Neural-network predictions

Q: What does ML-r²SCAN+rVV10 give for P₁₁H₃ [Cm]?
A: The energy of the next conduction band above the lowest one is 0.26 eV.

Task: estimate the ML-r²SCAN+rVV10 result for K2Ge3As3 [Pnnm].
Answer: energy of the next conduction band above the lowest one 0.00 eV